ML-r²SCAN gives the (1-10) surface of TlAgZn14S16 (P1) an ionization energy of 5.94 eV.

ML-HSE06 predicts that scandium triiodide (ScI3) (No. 162) has an optical dielectric constant of 4.58.

ML-r2SCAN with HSE06 band edges gives Lu3Si5 on β-Ga2O3(100) (remark: this method failed a lab check) an n-SBH of 0.00 eV.

ML-r²SCAN gives Tl2Si2MoSeO12 (No. 160) a formation energy from the elements of -1.77 eV atom⁻¹.

ML-r²SCAN gives Zr4YFe3 (P4/mmm) a shear modulus of 37.3 GPa.

ML-r2SCAN+rVV10 predicts that I4/mmm Pt2Si(112) on Immm Na2PtO2(001) (remark: this method failed a lab check) has an interface separation energy of 0.82 J/m².

ML-r2SCAN+rVV10 predicts that the (100) surface of Nb5SiAs2 (No. 63) has a surface energy per unit area of 2.04 J/m².

ML-r2SCAN with HSE06 band edges predicts that a Cl-on-O substitution in monocalcium silicate (CaSiO3) (No. 15) (remark: further charges may be stable) has an ε(+/0) − E_v of 4.80 eV.

ML-r²SCAN gives the (001) surface of Y4TaMnCoP2Ir3 (No. 11) a surface energy per unit area of 1.60 J/m².

ML-r²SCAN gives TiRu2 (No. 164) a bulk modulus B_0 of 249 GPa.

an ML model of a learned potential gives amorphous Si0.36Sr0.34Al0.3O1.51 a specific mass of 3.27 g/cm^3.

ML-r2SCAN+rVV10 gives ordered Hg0.375Cd0.125Zn0.5Se (No. 81) a predicted band-gap energy of 0.66 eV.

ML-r2SCAN+U gives Ni3TiSb2(PO4)6 (R3) a conduction-band effective mass of 10.7 m₀.

ML-r2SCAN+rVV10 gives Al12Ga2CoSb15 (No. 44) a m_h of 0.58 m₀.

ML-r2SCAN, from the Fermi surface gives ordered TaSb0.2As0.8 (No. 8) a directionally averaged Drude plasma energy of 1.96 eV.

ML-r2SCAN+rVV10 gives the (110) surface of BaSrCu2S3 (P212121) a surface energy per unit area of 0.67 J/m².